PaRb3Te6Zn2 (C2/m, no. 12) was studied in ML-r2SCAN+rVV10 shifted to the HSE06 gap, where its efficiency of an ideal solar cell 0.5 μm thick by direct absorption equals 18.9 %.